Rough figures, taken from calculations and perturbed at random

low quartz (silicon dioxide), C_O–Hf_Si complex | approximate HSE06 (remark: C_O–Hf_Si(+4) can rearrange into a lower defect; C_O–Hf_Si(+4) has rearranged away from the named sites; C_O–Hf_Si(+4) may not be converged; C_O–Hf_Si(+3) has rearranged away from the named sites; C_O–Hf_Si(+3) may not be converged; the host may rearrange around C_O–Hf_Si(+3); the host may rearrange around C_O–Hf_Si(+4)) | trap depth E_c − E_t (3+/4+): 7.18 eV